Estimated by a model fitted to DFT

β-Ga2O3 [C2/m], O_Ga substitution paired with S in place of one O atom
functional: ML-predicted HSE06
Fermi-level-dependent binding energy at mid-gap: 2.06 eV

zinc-blende InP, one Re atom in place of a host In atom immediately neighbouring an extra H atom between lattice sites
functional: ML-HSE06
defect-pair binding energy for Re_In(+2) + H_i(+1) → Re_In–H_i(+3): -0.5 eV

rock-salt MgO, nearest-neighbour configuration of one F atom in an interstitial position and Cd substituting for Mg
functional: ML-predicted HSE06
binding energy (positive if they attract) (Fermi level at the conduction band's bottom): 0.06 eV

hafnon (HfSiO4), C on the O site next to Sn on the Si site
functional: estimated HSE06
stabilization energy of the pair in C_O(-2) + Sn_Si(0) → C_O–Sn_Si(-2): 0.94 eV

θ-Al2O3 [C2/m], missing oxygen atom beside tungsten in place of one aluminum atom
functional: ML-predicted HSE06
neutral binding energy: 1.39 eV

m-ZrO2, P_O-W_Zr complex
functional: estimated HSE06
pair binding energy (P_O(+6) + W_Zr(+2) → P_O–W_Zr(+8)): -1.42 eV

o-HfO2 [Pca21], extra O atom between lattice sites with Lu substituting for Hf as its nearest neighbour
functional: estimated HSE06
binding energy evaluated at the conduction band's bottom: 0.07 eV

wurtzite ZnO [P63mc], N on the O sublattice as a nearest neighbour of one Al atom in place of a host Zn atom
functional: estimated HSE06
energy gain upon Al_Zn(+1) + N_O(0) → Al_Zn–N_O(+1): 0.03 eV

zinc-blende ZnSe, Zr_Zn-Se_i complex
functional: estimated HSE06
binding energy (positive if they attract) (between neutral defects): 0.83 eV

wurtzite AlN [P63mc], single Sn atom replacing Al next to the Li_i defect
functional: ML-predicted HSE06
energy gain upon Sn_Al(-1) + Li_i(+1) + e⁻ → Sn_Al–Li_i(-1): 1.3 eV

InGaZnO4 [P2/m], Ba_Ga substitutional defect and Ti at a site normally held by Ga on neighbouring sites, an ordered alloy
functional: ML-predicted HSE06
remark: shallow levels aren't counted
thermodynamic +2/+1 level above the valence band: 0.49 eV

anatase TiO2, N_O substitution paired with interstitial Ni
functional: estimated HSE06
association energy for N_O(-1) + Ni_i(+1) → N_O–Ni_i(0): 0.32 eV

ZrSiO4 [I41/amd], barium migration by the interstitial mechanism, zircon-type, charge +2
functional: estimated HSE06
rate-limiting migration barrier: 0.46 eV

In2O3 [Ia-3], Re hopping via vacancies, bixbyite, on In's site, paired with a vacancy of In, charge -2
functional: estimated r2SCAN
rate-limiting migration barrier: 2.87 eV

C-type Y2O3, Hf on Y's site next to I on O's site
functional: surrogate HSE06
remark: shallow levels aren't counted
E_C − ε(-1/-2): 0.16 eV

bulk 2H-WS2, C atom occupying a S site paired with Zn replacing a W atom
functional: estimated HSE06
Fermi-level-dependent binding energy at mid-gap: 0.17 eV

wurtzite GaN, Mn on Ga's site next to Y on Ga's site
functional: estimated HSE06
stabilization energy of the pair in Mn_Ga(+1) + Y_Ga(0) → Mn_Ga–Y_Ga(+1): 0.26 eV

diamond (C), nearest-neighbor pair of an extra, interstitial Na atom and a V_C vacancy
functional: ML-estimated HSE06
binding energy (attraction positive) for v_C(-2) + Na_i(+1) + e⁻ → v_C–Na_i(-2): 6.68 eV

2H-MoS2 [P63/mmc], Ti_Mo substitutional defect and Hf on the Mo sublattice side by side
functional: ML-predicted HSE06
remark: shallow levels aren't counted
-2/-3 charge-state transition energy above the VBM: 1.21 eV

α-quartz SiO2, complex of a B_Si substitution and a Zn atom occupying a Si site
functional: estimated HSE06
remark: shallow levels aren't counted
location of ε(0/-1) above the valence band edge: 1.87 eV

germanium, P_Ge substitutional defect directly beside substitutional Pd on the Ge site
functional: ML-predicted HSE06
binding energy in the neutral charge state: 0.97 eV

quartz-type GeO2, nearest-neighbour pair of the Ta-on-Ge substitution and Ta occupying one Ge site
functional: ML-predicted HSE06
stabilization energy of the pair in Ta_Ge(0) + Ta_Ge(+1) → Ta_Ge–Ta_Ge(+1): 0.48 eV

diamond cubic Si, nearest-neighbor pair of a F_i interstitial and a Cl atom at an interstitial site
functional: ML-HSE06
stabilization energy of the pair in Cl_i(+1) + F_i(-1) → Cl_i–F_i(0): 1.34 eV

β-Si3N4 [P63/m], substitutional B on the Si site with As occupying one Si site as its nearest neighbour
functional: ML-predicted HSE06
pair binding energy at total charge -2: -0.22 eV

hexagonal BN, single B vacancy with the Na-on-B substitution as its nearest neighbour
functional: ML-HSE06
remark: shallow levels aren't counted
(-2/-3) level measured from the valence band maximum: 4.64 eV

Cu2O, 0 state of interstitial W atoms, cuprite
functional: ML-r2SCAN
migration barrier: 0.99 eV

zinc-blende GaP, vacant P site with Na occupying one Ga site as its nearest neighbour
functional: ML-estimated HSE06
remark: shallow levels aren't counted
-2/-3 ionization level above the VBM: 1.94 eV

zinc-blende SiC, single Se atom replacing Si in the first coordination shell of the N-on-C substitution
functional: estimated HSE06
binding energy of the complex formed via N_C(+1) + Se_Si(+1) + e⁻ → N_C–Se_Si(+1): 0.75 eV

Si2N2O, Se_N with a neighbouring V_N in charge state +2, orthorhombic
functional: ML-estimated r2SCAN
long-range migration barrier: 4.49 eV

rutile SnO2 [P42/mnm], Y atom occupying a Sn site next to a Cr atom at an interstitial site
functional: ML-estimated HSE06
remark: shallow levels aren't counted
ε(+3/+2) referenced to the valence band edge: 0.01 eV

Hf0.5Zr0.5O2 in hafnia's polar orthorhombic form, with Hf and Zr in alternate (001) planes, one Na atom in place of a host Zr atom as a nearest neighbour of P substituting for Zr
functional: ML-estimated HSE06
binding energy in the neutral charge state: 4.93 eV

bulk 2H-WSe2, As on Se's site next to interstitial W
functional: estimated HSE06
binding energy when E_F lies at mid-gap: 1.16 eV